Estimated by a model fitted to DFT

ML-estimated HSE06 hybrid DFT gives N substituting for O complexed with a vacant O site in cubic ceria an association energy (positive means attraction) for N_O••••• + Vac_O•• ⇌ (N_O-Vac_O)••••••• of -0.67 eV.
ML-HSE06 hybrid DFT gives Ga substituting for Si complexed with Co in an interstitial position in 4H-silicon carbide an association energy (positive means attraction) for Fermi energy at the conduction band edge of 0.16 eV.
surrogate HSE06 hybrid DFT predicts that C substituting for O complexed with Li in an interstitial position in orthorhombic hafnium oxide (HfO2) [Pca21] has an association energy (positive means attraction) for Fermi level at the host's own trapped hole's level of -0.97 eV.
estimated HSE06 hybrid DFT predicts that interstitial Co next to interstitial Na in diamond-cubic Ge [Fd-3m] has an association energy (positive means attraction) for Co_i• + Na_i• ⇌ (Co_i-Na_i)•• of -0.17 eV.
ML-predicted HSE06 hybrid DFT predicts that C substituting for N complexed with Sn substituting for Al in aluminum nitride (AlN) has an association energy (positive means attraction) for neutral defects of 4.42 eV.
ML-estimated HSE06 hybrid DFT predicts that Ta substituting for Mo complexed with Zr substituting for Mo in 2H-molybdenum disulfide has an association energy (positive means attraction) for Ta_Mo′ + Zr_Mo′′ ⇌ (Ta_Mo-Zr_Mo)′′′ of -0.97 eV.
ML-estimated HSE06 hybrid DFT gives Ta substituting for Ge complexed with F in an interstitial position in zinc-blende Si0.5Ge0.5 [F-43m] (chemically ordered alloy) an association energy (positive means attraction) for neutral defects of 1.84 eV.
ML-predicted HSE06 hybrid DFT gives substitutional B complexed with substitutional Si in cubic carbon (C) [Fd-3m] an association energy (positive means attraction) for B_C′ + Si_C× ⇌ (B_C-Si_C)′ of -1.37 eV.